1. Sr6Mn6Al3Ge3Rh22 (space group #164): ML-r²SCAN plasma frequency 2.55 eV
2. Y4GaSi2B (space group P63/mmc): ML-r²SCAN plasma frequency 3.19 eV
3. MgCs3As (space group #129): ML-r²SCAN r2SCAN plasma frequency 1.71 eV
4. InFeCu2IrRu7 (space group P-6m2): ML-r²SCAN plasma frequency 3.80 eV
5. Au6Sr5Ba (space group #65): ML-r²SCAN plasma frequency 4.98 eV
6. Zn5CuY6 (space group #65): ML-r²SCAN plasma frequency 3.47 eV
7. CaLaMgSi4Pt3 (space group #115): ML-r²SCAN plasma frequency 4.58 eV
8. GaY4GeN (space group #63): ML-r²SCAN plasma frequency 1.15 eV
9. AgCu7Pd4 (space group #81): ML-r²SCAN plasma frequency 5.46 eV
10. AlB2-type Al2Th: ML-r²SCAN plasma frequency 2.25 eV
11. Cu2Mn5Sc2YCa3 (space group #26): ML-r²SCAN plasma frequency 1.62 eV
12. YCoSiGeRu (space group #8): ML-r²SCAN plasma frequency 3.94 eV